# Neural-network predictions for possibly hypothetical materials

Compound & Space group & System & Method & Remark & Result \\
\hline
non-crystalline Si₀.₆₃Al₀.₂₇Sc₀.₁O₁.₀₂N₀.₅₃ & - & - & ML-r2SCAN & a learned potential made the glass & estimated band gap E_g including band-tail states 3.1 eV \\
Zn₃Be₃Ge₆As₈N₄ & C2/c, monoclinic & vacant nitrogen site & ML-HSE06 & further charges may be stable & E(0/−) - E_VBM 0.5 eV \\
La6Zn3In2Au4 & P3 & - & ML-r2SCAN & - & estimated VBM–CBM gap 0.0 eV \\
amorphous Ge29As14Sb11Te46 & - & - & ML-r2SCAN with HSE06's shift & a learned potential made the glass; this method failed a lab check & estimated optical band gap (Tauc) 0.5 eV \\
YRbCl₄ & C2/c, monoclinic & at a temperature of 300 K & ML-r2SCAN+rVV10 & - & lattice contribution to thermal conductivity in the isotopically pure limit 0.7 W/m-K \\
CrLu₂O₆ & Aea2, orthorhombic & - & ML-HSE06 & - & optical dielectric constant 4.1 \\
TmLaO₃ & C2/c, monoclinic & at a temperature of 300 K & ML-r2SCAN & - & lattice contribution to thermal conductivity in the isotopically pure limit 2.9 W/m-K \\
La2AgF8 & C2/m & - & ML-HSE06 & - & E_f -3.4 eV per atom \\